Approximate values from a learned model for materials that may not exist (not calculations):

ScZn2(001) surface (Imma) / ML-DFT (r2SCAN) / work function Φ 3.6 eV